Neural-network predictions for known or invented materials (not simulated directly):

formula  space group  functional  electronic permittivity
trigonal Nb₂V₄O₉  P3̄c1, #165  ML-HSE06, on the structure from r²SCAN  8
orthorhombic Li₂AgRhF₈  Cmmm, #65  ML-r2SCAN  3.9
BiFe3O6  Pc  ML-r²SCAN+U and HSE06  5.7
WN2  P6222  ML-r2SCAN  10
monoclinic YMg₂Cr₃Te₈  C2/m, #12  ML-HSE06  10
LaBi3V4O16  C222  ML-HSE06  4.6
cubic LiAlSi₄O₁₀  P2₁3, #198  ML-HSE06  2.1
triclinic C₉H₁₂N₆O₅  P1̄, #2  ML-r²SCAN+rVV10 and HSE06  2.9